Estimates for ideal, clean interfaces

Calculations on the ε-GaSe(0001)/rhombohedral Y6WO12(10-11) interface with estimated r2SCAN+rVV10 yield an ideal work of separation (W_sep) of 0.33 J/m2.
Calculations on the tetragonal TiAl3(001)/tetragonal MgSiAs2(001) interface with estimated r2SCAN+rVV10 (remark: this method failed a lab check: work of separation) yield an ideal work of separation (W_sep) of 2.25 J/m2.
Calculations on the cubic LaPd3(111)/B32 LiGa(100) interface with estimated r2SCAN+rVV10 yield an ideal work of separation (W_sep) of 2.03 J/m2.
With estimated r2SCAN+rVV10, we obtain for the CsCl-type PrMg(110)/orthorhombic Ru5Si3(110) interface an ideal work of separation (W_sep) of 3.67 J/m2.
With estimated r2SCAN+rVV10, we obtain for the orthorhombic SiSe2(010)/spinel ZnCr2O4(100) interface an ideal work of separation (W_sep) of 0.73 J/m2.
Calculations on Im-3m Ta(110) on P63/mmc Sc2O2S(0001) with estimated r2SCAN+rVV10 (remark: this method failed a lab check: work of separation) yield an ideal work of separation (W_sep) of 1.83 J/m2.
Calculations on the monoclinic Al2O3(100)/cubic KCl(100) interface with estimated r2SCAN+rVV10 yield an ideal work of separation (W_sep) of 0.29 J/m2.
Calculations on Fm-3m Ag(111) on Fm-3m RbBr(100) with estimated r2SCAN+rVV10 (remark: this method failed a lab check: work of separation) yield an ideal work of separation (W_sep) of 0.35 J/m2.